Estimates for ideal, clean interfaces

When rhombohedral Ga<sub>2</sub>O<sub>3</sub>(01-12) covered by TmTl(100) is calculated with estimated r2SCAN+rVV10 (remark: this method failed a lab check: work of separation), the work of separation is 3.35 J/m^2.
When La<sub>2</sub>BiO<sub>2</sub>(101) covered by ErAs(100) is calculated with estimated r2SCAN+rVV10, the work of separation is 0.95 J/m^2.
We ran estimated r2SCAN+rVV10 on tetragonal PbTiO<sub>3</sub>(210) covered by NdZn(110) (remark: this method failed a lab check: work of separation) and found that its work of separation is 2.2 J/m^2.
We ran estimated r2SCAN+rVV10 on orthorhombic CaSnO<sub>3</sub>(010) covered by LaCuO<sub>3</sub>(01-12) (remark: this method failed a lab check: work of separation) and found that its work of separation is 3.15 J/m^2.
We ran estimated r2SCAN+rVV10 on P6/mmm HfB2(0001) on Pm-3m PrCd(111) and found that its work of separation is 3.77 J/m^2.
When CuGaS<sub>2</sub>(103) covered by CrB(111) is calculated with estimated r2SCAN+rVV10 (remark: this method failed a lab check: work of separation), the work of separation is 1.82 J/m^2.
We ran estimated r2SCAN+rVV10 on OsAl<sub>2</sub>(001) covered by Bi<sub>2</sub>Te<sub>2</sub>Se(0001) and found that its work of separation is 0.81 J/m^2.
When P63/mmc Tl(10-11) on R-3m Ge4As2Te7(0001) is calculated with estimated r2SCAN+rVV10 (remark: this method failed a lab check: work of separation), the work of separation is 0.53 J/m^2.
When Ba<sub>2</sub>ZnN<sub>2</sub>(110) covered by Th(100) is calculated with estimated r2SCAN+rVV10 (remark: this method failed a lab check: work of separation), the work of separation is 1.82 J/m^2.
When NaTmS<sub>2</sub>(10-14) covered by Sr<sub>3</sub>Ti<sub>2</sub>O<sub>7</sub>(001) is calculated with estimated r2SCAN+rVV10, the work of separation is 1.33 J/m^2.
We ran estimated r2SCAN+rVV10 on Mo<sub>2</sub>B(211) covered by Nb<sub>6</sub>C<sub>5</sub>(11-1) and found that its work of separation is 4.02 J/m^2.
When K<sub>2</sub>SO<sub>4</sub>(001) covered by TmMg(100) is calculated with estimated r2SCAN+rVV10 (remark: this method failed a lab check: work of separation), the work of separation is 0.5 J/m^2.
We ran estimated r2SCAN+rVV10 on P4/mcc TaTe4(100) on P21/m HfTe3(001) and found that its work of separation is 0.3 J/m^2.
When SrSb<sub>2</sub>O<sub>6</sub>(10-12) covered by HfGe<sub>2</sub>(010) is calculated with estimated r2SCAN+rVV10 (remark: this method failed a lab check: work of separation), the work of separation is 2.27 J/m^2.
When ZnSnF<sub>6</sub>(01-12) covered by HfIr<sub>3</sub>(111) is calculated with estimated r2SCAN+rVV10 (remark: this method failed a lab check: work of separation), the work of separation is 0.95 J/m^2.
When rhombohedral InSe(0001) covered by ScTe(10-10) is calculated with estimated r2SCAN+rVV10 (remark: this method failed a lab check: work of separation), the work of separation is 0.17 J/m^2.
We ran estimated r2SCAN+rVV10 on ZrS<sub>3</sub>(001) covered by SrMoO<sub>4</sub>(001) and found that its work of separation is 0.26 J/m^2.
We ran estimated r2SCAN+rVV10 on body-centered cubic W(110) covered by Nb<sub>5</sub>Te<sub>4</sub>(110) and found that its work of separation is 2.38 J/m^2.
When Pm-3m TmTl(110) on C2/c Bi2Se3O10(100) is calculated with estimated r2SCAN+rVV10 (remark: this method failed a lab check: work of separation), the work of separation is 3.07 J/m^2.
When P63/mmc Tc(10-10) on F-43m TiCoSb(110) is calculated with estimated r2SCAN+rVV10 (remark: this method failed a lab check: work of separation), the work of separation is 3.54 J/m^2.
We ran estimated r2SCAN+rVV10 on SrBiO<sub>3</sub>(011) covered by WB<sub>2</sub>(0001) (remark: this method failed a lab check: work of separation) and found that its work of separation is 3.17 J/m^2.
We ran estimated r2SCAN+rVV10 on a Nb(110) coating on CaMoO<sub>4</sub>(001) (scheelite structure) (remark: this method failed a lab check: a work of adhesion's change between two substrates) and found that its work of separation is 2.02 J/m^2.
We ran estimated r2SCAN+rVV10 on Ti(10-10) covered by Zr<sub>3</sub>O(10-11) and found that its work of separation is 3.69 J/m^2.
We ran estimated r2SCAN+rVV10 on BaPd(010) covered by RuAl(110) and found that its work of separation is 1.88 J/m^2.